Surrogate-model predictions

CaF2 (Fm-3m), nearest-neighbor pair of a Ni_i interstitial and Mg on the Ca site by estimated HSE06 => binding energy associated with Mg_Ca(0) + Ni_i(0) → Mg_Ca–Ni_i(0) 0.49 eV
α-Al2O3, Be substituting for Al paired with Si substituting for O by ML-predicted HSE06 => binding energy at E_F = mid-gap 0.71 eV
quartz-type GeO2, Ca at a Ge site paired with a N atom occupying an O site by estimated HSE06 => binding energy (positive if they attract) (between neutral defects) 2.14 eV
zinc-blende AlAs, Zn substituting for Al paired with the Te-on-As substitution at nearest-neighbour distance by surrogate HSE06 => neutral complex dissociation energy 2.68 eV
monoclinic HfO2 (P21/c), Ba_Hf-O_i complex by surrogate HSE06 => neutral complex dissociation energy 1.6 eV
low quartz (SiO2), Te substituting for O next to interstitial Li by ML-HSE06 => charge-neutral pair binding energy 1.53 eV
hafnon, HfSiO4, nearest-neighbour pair of a single Sr atom replacing Si and one Y atom in place of a host Hf atom by estimated HSE06 => binding energy at E_F = the valence band's top 0.51 eV
cubic GaAs, one Ta atom in place of a host Ga atom and P substituting for Ga side by side by ML-HSE06 => binding energy of the neutral pair 0.41 eV
zinc-blende SiGe (F-43m), Cr atom at an interstitial site paired with a Mn atom at an interstitial site, an ordered alloy by ML-HSE06 => complex binding energy for total charge 0 0.83 eV
monoclinic ZrO2, N_O-P_O pair by ML-estimated HSE06 => energy gain upon N_O(-1) + P_O(+3) → N_O–P_O(+2) 2.49 eV
4H-SiC, As_C-Sc_C pair by ML-predicted HSE06 => pair binding energy for a Fermi level at the conduction band's bottom 0.35 eV
HfZrO4 (Pc), Y on the Zr site beside a Hf atom occupying a Zr site, an ordered alloy by estimated HSE06 => energy gain upon Hf_Zr(0) + Y_Zr(-1) → Hf_Zr–Y_Zr(-1) 0.01 eV
zinc-blende ZnS, Mg_Zn-Co_i complex by estimated HSE06 => E_B (neutral) 0.17 eV
cubic BN, Cl on N's site next to interstitial H by ML-HSE06 => binding energy associated with Cl_N(+2) + H_i(+1) → Cl_N–H_i(+3) -1.16 eV
litharge-type SnO, Ga_Sn-Mg_Sn complex by surrogate HSE06 => defect-pair binding energy for Ga_Sn(+1) + Mg_Sn(0) → Ga_Sn–Mg_Sn(+1) 0.08 eV
MgO (Fm-3m), sulfur substituting for oxygen beside substitutional sulfur on the oxygen sublattice by ML-HSE06 => binding energy (positive if they attract) (S_O(0) + S_O(0) → S_O–S_O(0)) 0.07 eV
bulk 2H-WS2, Ag_W-Re_W pair by estimated HSE06 => equilibrium binding energy at the valence band's top 0.28 eV
zircon, ZrSiO4, Li on Si's site next to S on O's site by ML-HSE06 => binding energy, neutral complex from neutral partners 4.12 eV
rutile (TiO2), defect pair of an iron interstitial and a vanadium interstitial by ML-predicted HSE06 hybrid DFT => binding energy (positive if they attract) (Fe_i(+1) + vanadium_i(+2) → Fe_i–vanadium_i(+3)) 0.22 eV
orthorhombic Si2N2O, Ti-on-Si substitution in the first coordination shell of Sn occupying one Si site by estimated HSE06 => binding energy (positive if they attract) (Sn_Si(-2) + Ti_Si(-1) → Sn_Si–Ti_Si(-3)) -0.73 eV
2H-MoS2 (P63/mmc), Be on Mo's site next to interstitial Cu by ML-HSE06 => binding energy (positive if they attract) (Be_Mo(-3) + Cu_i(+1) → Be_Mo–Cu_i(-2)) 1.97 eV
ceria (CeO2) (Fm-3m), Re_Ce-Zr_Ce complex by ML-estimated HSE06 => fixed-charge binding energy (q = +3) 0.42 eV
wurtzite GaN, In occupying one Ga site in the first coordination shell of a single Cu interstitial by ML-predicted HSE06 => binding energy (positive if they attract) (Fermi level at mid-gap) 0.1 eV
rhombohedral LaAlO3, one Hf atom in place of a host Al atom adjacent to one Ga atom in place of a host Al atom by ML-predicted HSE06 => fixed-charge binding energy (q = +2) -0.04 eV